Estimates, from a fitted model

Columns: ML-estimated polycrystalline bulk modulus [GPa]; ML-estimated hardness [GPa]; ML-estimated enthalpy of formation ΔH_f [eV/atom]; ML-estimated volume per atom [Å^3]; ML-estimated tensile modulus [GPa]
Ba3NiIrS6 is 56 3.2 -1.48 23.9 68
Sb7Ru3 is 113 5.8 -0.20 21.6 185
Co2NiTe4 is 72 3.6 -0.24 20.1 92
MgRh2S4 is 105 4.3 -0.81 18.21 94
Ba3.92Sr0.08OBr6 [P63mc] is 28.6 0.9 -2.70 32.9 32.4
Li0.4Co0.97Zn0.03O2 is 116 7.7 -1.40 9.59 130
B6H [Pm-3m] is 128 26 -0.10 7.79 290
Lu2Ir2Se7 is 79 3.4 -1.06 21.5 91
YCrSb3 is 79 3.1 -0.56 23.8 83
Tm2Zr2O7 is 169 13 -3.84 12.87 236
Ba2Sc0.9Fe0.1Cu3O6.85 is 112 6.3 -2.12 13.14 148
Ba2Co12P7 is 145 10 -0.67 13.45 199
EuB4 is 142 20 -0.55 10.93 253
SrCuGe2O6 is 89 6.9 -2.06 13.05 108
ZrMoSe is 145 6.3 -0.88 18.15 198
Mn0.99Co0.01I2O6 is 33.2 2.6 -0.75 15.07 46.4
LiH9C2SN4O3 is 16.4 0.75 -0.64 9.81 20.1
Ni1.98Li0.02Ge0.82Sn0.18 is 168 5.1 -0.30 12.14 142
LaMn0.94Ga0.06O3 is 132 9 -2.97 12.09 162
Sc0.68Zr0.32F3.4 is 72 3.9 -4.13 14.52 117
Pb2H is 32.7 0.59 0.13 22.3 25.8
Ti3Si0.64Ge0.36C2 is 174 3.6 -0.90 12.07 322
GeO is 39.6 3.5 -1.41 15.04 74
Ag0.8Cs0.2GaSe2 is 38.8 2.1 -0.64 25.5 45.1
CrSCl [Pmmn] is 19.4 2.8 -1.16 20.2 47.1
Ca2FeH6 is 62 4.1 -0.57 9.69 115
LaMg12Os4 is 75 4.2 -0.07 19.91 101
Ba3Lu6CdSe13 is 56 2.8 -2.03 27.2 70
TiICl is 20.3 1.8 -1.36 26.9 34.3
AlNi2GeAs [I4/mmm] is 122 5.3 -0.42 14.30 126
Lu2Al3Fe3O12 is 183 12 -2.89 10.69 228
Nd2N3 [I-43d] is 126 9 -1.26 15.51 151